compound; symmetry; case; method; γ_surf [J/m^2]
BaYInAg6S7; Imma; (211) facet; ML-r2SCAN+rVV10; 0.6
Mg2Ta2O5; P-1; (001) surface; ML-r2SCAN+U; 1.1